Output of a DFT surrogate for known or invented materials:

[ML-r²SCAN] MgIrO3 in R-3: electron polaron stabilization energy = 90 meV
[ML-r²SCAN] orthorhombic intermetallic Sr8Ni7Pt4Au3 in Cmm2: square root of the mean-square Fermi velocity = 2.83 ×10⁵ m/s